Neural-network predictions for real and hypothetical materials

## melt-quenched amorphous Si₂₂.₆Al₉.₆Ti₆.₁O₄₁.₃N₂₀.₄
an ML model of a learned potential results
density (d): 2.83 g cm⁻³

## amorphous Ga15Si11Se74
an ML model of a learned potential results
density (d): 3.94 g cm⁻³

## melt-quenched amorphous Al/Sr-doped SiO₂ (11 cation % Al and 9 cation % Sr)
an ML model of a learned potential results
density (d): 2.44 g cm⁻³

## melt-quenched amorphous germanium-arsenic-tellurium (9 at.% Ge, 10 at.% As and 81 at.% Te)
an ML model of a learned potential results
density (d): 5.54 g cm⁻³

## amorphous As53Mg20Y15Sc12 oxide
an ML model of a learned potential results
density (d): 3.96 g cm⁻³

## melt-quenched amorphous silicon-arsenic-antimony-tellurium-selenium (4 at.% Si, 14 at.% As, 12 at.% Sb, 14 at.% Te and 56 at.% Se)
an ML model of a learned potential results
density (d): 4.65 g cm⁻³

## melt-quenched amorphous Si-Ta-Y-O (cation ratio Si:Ta:Y = 40:32:28)
an ML model of a learned potential results
density (d): 4.89 g cm⁻³

## melt-quenched amorphous arsenic-tellurium (12 at.% As and 88 at.% Te)
an ML model of a learned potential results
density (d): 5.78 g cm⁻³

## melt-quenched amorphous arsenic-antimony-tellurium (3 at.% As, 31 at.% Sb and 66 at.% Te)
an ML model of a learned potential results
density (d): 6.06 g cm⁻³

## melt-quenched amorphous gallium-germanium-arsenic-selenium (13 at.% Ga, 16 at.% Ge, 31 at.% As and 40 at.% Se)
an ML model of a learned potential results
density (d): 4.61 g cm⁻³

## amorphous Ga34Ge11Se29Te26
an ML model of a learned potential results
density (d): 4.85 g cm⁻³

## melt-quenched amorphous Si₃₂.₈Y₂.₉O₅₃.₄N₁₀.₉
an ML model of a learned potential results
density (d): 2.60 g cm⁻³